Properties predicted by machine learning for materials that may not exist (not calculations):

ML-r2SCAN+rVV10 shifted to the HSE06 gap run on C10H8Cl2N2O2Si in P-1 finished: birefringence at long wavelengths = 0.44
ML-r²SCAN run on Ga2IrPd10PtAu2 in P2/c finished: absorption of a small sphere in water (400 to 700 nm) = 16.2 μm²/μm³
ML-r²SCAN run on cubic Fe4WLa in F-43m, cubic finished: density = 9.9 g/cm³
ML-r2SCAN+U run on orthorhombic TiFeBiPbO6 in Imm2, orthorhombic finished: widest phonon gap = 29 cm-1
ML-r²SCAN run on orthorhombic In3SrBa in Cmcm, orthorhombic finished: interband ε2 (2 eV) = 14.4
ML-r2SCAN+U run on monoclinic V4NiK2O12 in Cc, monoclinic finished: gap slope with pressure = -30 meV/GPa
ML-r²SCAN run on trigonal TiPtAs4 in P3m1, trigonal finished: cohesive energy = 4.09 eV/atom
ML-r2SCAN+rVV10 run on triclinic In2PdSiSe6 in P-1, triclinic finished: electron mass (along c) = 0.71 m_e